Estimated by a model fitted to DFT

Within surrogate r2SCAN+rVV10, the Mg-terminated MgB2(0001)–Pt(001) interface (remark: this method has passed no lab check, and failed one on pairs that react) is found to have a work of interfacial separation per unit area of 4.84 J/m².

a film of Cu3NbSe4(110) (P-43m) on CuBr(110) (F-43m) was studied in surrogate r2SCAN+rVV10, where its interface separation energy equals 0.51 J/m².

Within surrogate r2SCAN+rVV10, a film of LaZn(111) (Pm-3m) on Ge(111) (Fd-3m) (remark: this method failed a lab check: work of separation) is found to have an interface separation energy of 2.27 J/m².

a film of TiSi2(010) (Fddd) on CdS(100) (F-43m) was studied in surrogate r2SCAN+rVV10 (remark: this method failed a lab check: work of separation), where its interface separation energy equals 1.35 J/m².

Within surrogate r2SCAN+rVV10, a film of PdCoO2(0001) (R-3m) on ZrMo2(111) (Fd-3m) is found to have an interface separation energy of 6.09 J/m².

a film of MoO2(001) (P4_2/mnm) on Cr(110) (Im-3m) was studied in surrogate r2SCAN+rVV10, where its interface separation energy equals 2.98 J/m².

Within surrogate r2SCAN+rVV10, the NaCl(110)–Al(001) interface (remark: this method failed a lab check: a work of adhesion's change between two substrates) is found to have a work of interfacial separation per unit area of 0.33 J/m².

Within surrogate r2SCAN+rVV10, Pm-3m HfIr3(100) on I4/mmm Gd2BiO2(001) is found to have an interface separation energy of 4.17 J/m².

Within surrogate r2SCAN+rVV10, a film of In(110) (I4/mmm) on Zr3Al3C5(0001) (P6_3/mmc) is found to have an interface separation energy of 1.67 J/m².

Within surrogate r2SCAN+rVV10, Fm-3m CoSi2(111) on P42/mnm TaO2(110) is found to have an interface separation energy of 1.54 J/m².

Within surrogate r2SCAN+rVV10, Cd(0001) on Si3N4(10−10) (β-silicon nitride structure) (remark: this method failed its lab check) is found to have a work of interfacial separation per unit area of 0.77 J/m².

a film of TaB(111) (Cmcm) on CuI(110) (F-43m) was studied in surrogate r2SCAN+rVV10 (remark: this method failed a lab check: work of separation), where its interface separation energy equals 1.49 J/m².

Within surrogate r2SCAN+rVV10, C2/m Ta2Te3(20-1) on Fm-3m HfB12(100) is found to have an interface separation energy of 0.6 J/m².

a film of Si(111) (Fd-3m) on ZnTiO3(0001) (R-3) was studied in surrogate r2SCAN+rVV10, where its interface separation energy equals 1.42 J/m².

a film of Ta(100) (Im-3m) on KHgF3(100) (Pm-3m) was studied in surrogate r2SCAN+rVV10 (remark: this method failed a lab check: work of separation), where its interface separation energy equals 4.57 J/m².

the MoO3(100)–TiN(001) interface was studied in surrogate r2SCAN+rVV10 (remark: this method failed a lab check: a work of adhesion's change between two substrates), where its work of interfacial separation per unit area equals 1.47 J/m².

Within surrogate r2SCAN+rVV10, a film of Pt(111) (Fm-3m) on Ac(100) (Fm-3m) is found to have an interface separation energy of 4.07 J/m².

the Ti-terminated Ti2SnC(0001)–Ca(001) interface was studied in surrogate r2SCAN+rVV10 (remark: this method has passed no lab check, and failed one on pairs that react), where its work of interfacial separation per unit area equals 1.98 J/m².

a film of TaN(10-10) (P-6m2) on Gd3BiO3(20-1) (C2/m) was studied in surrogate r2SCAN+rVV10 (remark: this method failed a lab check: work of separation), where its interface separation energy equals 1.7 J/m².

a film of PdGa(110) (P2_13) on AlF3(10-14) (R-3c) was studied in surrogate r2SCAN+rVV10 (remark: this method failed a lab check: work of separation), where its interface separation energy equals 0.37 J/m².

a film of MoO2(010) (P2_1/c) on PbClF(001) (P4/nmm) was studied in surrogate r2SCAN+rVV10 (remark: this method failed a lab check: work of separation), where its interface separation energy equals 0.33 J/m².

Within surrogate r2SCAN+rVV10, a film of MoO2(100) (P2_1/c) on SeO2(100) (P4_2/mbc) (remark: this method failed a lab check: work of separation) is found to have an interface separation energy of 1.05 J/m².

Within surrogate r2SCAN+rVV10, a film of CoGa(110) (Pm-3m) on TiO(001) (C2/m) is found to have an interface separation energy of 2.41 J/m².

Within surrogate r2SCAN+rVV10, a film of ThCl4(101) (I4_1/amd) on InP(110) (F-43m) is found to have an interface separation energy of 0.34 J/m².